{"formula": "Mo3IrRh12", "sg": "P4/mmm", "xc": "ML-r2SCAN meta-GGA", "√⟨v_F²⟩ [×10⁵ m/s]": 4.55}
{"formula": "CaLa8In6Ga5Pd4", "sg": "C2/m", "xc": "ML-r2SCAN meta-GGA", "√⟨v_F²⟩ [×10⁵ m/s]": 2.89}